# A fitted model's guesses for real and hypothetical materials (not simulated directly)

We ran ML-r2SCAN on hexagonal La2 Mg1 Ni16 (P6̄m2) and found that its predicted band gap is 0.00 eV.

When the YNiBi(110)/AuSn(0001) interface is calculated with ML-r2SCAN+rVV10 (remark: this method failed a lab check), the work of separation is 2.03 J/m².

When Mg2TiO4 (P4122) is calculated with ML-r2SCAN (remark: without LO-TO splitting), the top optical phonon is 730 cm-1.

When monoclinic F5 Na2 V1 (C2/c) is calculated with ML-HSE06, the predicted band gap is 3.79 eV.

When amorphous Hf52Co48 oxide is calculated with ML-r2SCAN with HSE06's shift (remark: a learned potential made the glass; this method failed a lab check), the predicted Tauc gap is 4.09 eV.

We ran ML-r2SCAN on YSc on amorphous SiO2 (remark: a learned potential made the glass) and found that its unrelaxed work of separation is 3.82 J/m².

When CoAl(110) on Mo2C(110) (ζ-Fe2N structure) is calculated with ML-r2SCAN+rVV10 (remark: this method failed a lab check), the work of separation is 3.79 J/m².

When a-Al₀.₆Zr₀.₄O₁.₇ on gallium nitride is calculated with ML-r2SCAN with hybrid band edges (remark: a learned potential made the glass; this method failed a lab check), the electron barrier is 2.08 eV.

We ran ML-r2SCAN+U on tetragonal Ba2 Co1 Nb1 O6 (I4/mmm) and found that its predicted band gap is 1.47 eV.

When Os(0001) on NaCl(110) (rock salt structure) is calculated with ML-r2SCAN+rVV10 (remark: this method failed a lab check), the work of separation is 0.60 J/m².

We ran ML-HSE06 on the (100) surface of Pt2SiP6 (P21/c) (from the bulk band edges) and found that its ionization energy is 5.52 eV.

We ran ML-r2SCAN+U on rhombohedral Ca3 O4 V1 (R3̄m) (at 300 K) and found that its isotopically pure lattice thermal conductivity is 20.1 W/(m K).

We ran ML-r2SCAN with HSE06's shift on amorphous Si68La20Co12 oxynitride with 30% N (remark: a learned potential made the glass; this method failed a lab check) and found that its predicted Tauc gap is 4.39 eV.

We ran ML-r2SCAN on a solid solution of iron in gold at a temperature of 400 K and found that its free energy of segregation to grain boundaries is -0.09 eV.

We ran ML-r2SCAN on the (112) surface of Ca5Zn2Al (I4/mcm) and found that its surface energy is 0.66 J/m2.

We ran ML-r2SCAN+rVV10 with HSE06 band edges on Cu₂HgSiSe₄(010) on top of BaMg₂As₂(0001) and found that its valence offset (film less substrate) is -0.62 eV.